Estimated by a model fitted to DFT

Calculations on K(110) on Ta2C(01−12) (anti-CdI2 structure) with ML-estimated r2SCAN+rVV10 (remark: this method has passed no lab check, and failed one on pairs that react) yield a work of separation of 1.05 J/m².
Calculations on a tetragonal barium titanate (110)/ruthenium monosilicide (110) stack with ML-estimated r2SCAN+rVV10 yield a work of separation of 1.37 J/m².
Calculations on a film of chromium (110) on potassium bromide (110) with ML-estimated r2SCAN+rVV10 (remark: this method failed a lab check: a work of adhesion's change between two substrates) yield a work of separation of 0.51 J/m².
With ML-estimated r2SCAN+rVV10, we obtain for P-6m2 NbN(10-10) on P4/mmm NbRu(111) a work of separation of 4 J/m².
With ML-estimated r2SCAN+rVV10, we obtain for P63/mmc VP(10-10) on R-3m NaScO2(10-14) (remark: this method failed a lab check: work of separation) a work of separation of 0.52 J/m².
With ML-estimated r2SCAN+rVV10, we obtain for Ni(111) on SnO2-ended BaSnO3(001) (cubic perovskite structure) (remark: this method failed a lab check: a work of adhesion's change between two substrates) a work of separation of 2.02 J/m².
Calculations on a hafnium nitride (100)/hafnium diboride (0001) stack with ML-estimated r2SCAN+rVV10 yield a work of separation of 3.68 J/m².
With ML-estimated r2SCAN+rVV10, we obtain for a Co2MnSi (111)/tantalum diarsenide (20-1) stack a work of separation of 3.06 J/m².
Calculations on R-3m RbSmSe2(10-14) on P42/mmc PtS(110) with ML-estimated r2SCAN+rVV10 yield a work of separation of 0.77 J/m².
With ML-estimated r2SCAN+rVV10, we obtain for a tantalum (110)/ScNi2 (111) stack a work of separation of 4.91 J/m².
With ML-estimated r2SCAN+rVV10, we obtain for a sodium (110)/rhombohedral alumina (0001) stack (remark: this method failed a lab check: work of separation) a work of separation of 1.34 J/m².
Calculations on a Ta3Al2C (100)/Ti3B4 (001) stack with ML-estimated r2SCAN+rVV10 yield a work of separation of 4.76 J/m².
With ML-estimated r2SCAN+rVV10, we obtain for a CoPt (001)/niobium digermanide (10-11) stack a work of separation of 3.87 J/m².
Calculations on a SrPd2 (111)/barium metasilicate (001) stack with ML-estimated r2SCAN+rVV10 (remark: this method failed a lab check: work of separation) yield a work of separation of 0.87 J/m².
Calculations on I4/m Ti4O5(101) on I4/m Nb5Se4(100) with ML-estimated r2SCAN+rVV10 yield a work of separation of 1.47 J/m².
Calculations on a MgPd (100)/zinc indium selenide (001) stack with ML-estimated r2SCAN+rVV10 (remark: this method failed a lab check: work of separation) yield a work of separation of 1.68 J/m².
Calculations on a TbZn (111)/silicon carbide (110) [F-43m] stack with ML-estimated r2SCAN+rVV10 (remark: this method failed a lab check: work of separation) yield a work of separation of 3.17 J/m².
Calculations on an indium antimonide (100)/dicalcium germanide (100) stack with ML-estimated r2SCAN+rVV10 yield a work of separation of 1.36 J/m².
With ML-estimated r2SCAN+rVV10, we obtain for a Co2Al9 (011)/barium bismuthate (001) stack (remark: this method failed a lab check: work of separation) a work of separation of 2.8 J/m².
Calculations on a bismuth dioxide (001)/trigonal praseodymium(III) oxide (0001) stack with ML-estimated r2SCAN+rVV10 yield a work of separation of 2.35 J/m².
Calculations on P-3m1 CaZn2P2(0001) on Fm-3m PbF2(111) with ML-estimated r2SCAN+rVV10 yield a work of separation of 0.96 J/m².
With ML-estimated r2SCAN+rVV10, we obtain for a thorium (111)/La2BiO2 (103) stack a work of separation of 1.6 J/m².
Calculations on a palladium ditelluride (0001)/aluminum arsenide (111)A stack with ML-estimated r2SCAN+rVV10 (remark: this method failed a lab check: work of separation) yield a work of separation of 0.72 J/m².
Calculations on Fm-3m AcH2(111) on Fd-3m LiGa(111) with ML-estimated r2SCAN+rVV10 yield a work of separation of 1.29 J/m².
Calculations on a rubidium selenide (111)/silica (101) [I-42d] stack with ML-estimated r2SCAN+rVV10 yield a work of separation of 0.8 J/m².
With ML-estimated r2SCAN+rVV10, we obtain for a LaNi2 (110)/NdZn (110) stack a work of separation of 2.54 J/m².
Calculations on a film of beryllium (0001) on N-terminated Ti3AlN (001) with ML-estimated r2SCAN+rVV10 (remark: this method has passed no lab check, and failed one on pairs that react) yield a work of separation of 2.81 J/m².
With ML-estimated r2SCAN+rVV10, we obtain for a lithium peroxide (0001)/hexagonal gallium nitride (10-10) stack a work of separation of 1.36 J/m².
With ML-estimated r2SCAN+rVV10, we obtain for an YbPd (111)/Co2FeAl (110) stack a work of separation of 2.82 J/m².
Calculations on a titanium trisulfide (10-1)/cadmium fluoride (110) stack with ML-estimated r2SCAN+rVV10 yield a work of separation of 0.61 J/m².
With ML-estimated r2SCAN+rVV10, we obtain for a cobalt distannide (100)/VRh3 (111) stack a work of separation of 2.71 J/m².
Calculations on an YGa2 (10-11)/thallium bromide (110) stack with ML-estimated r2SCAN+rVV10 (remark: this method failed a lab check: work of separation) yield a work of separation of 0.8 J/m².